crystal & functional & specific interfacial energy [J m-2] \\
\hline
NbIr$_3$ contact to AlSb(110) & ML-r2SCAN & 0.8 \\
Mg$_5$Ga$_2$ contact to ZnO(0001) & ML-r2SCAN & -4.1 \\
ScAs on Ga2AsSb(110) & ML-r2SCAN & 0.9 \\
Zr$_2$Ga contact to AlGaN$_2$(000$\bar{1}$) & ML-r2SCAN & -1.1 \\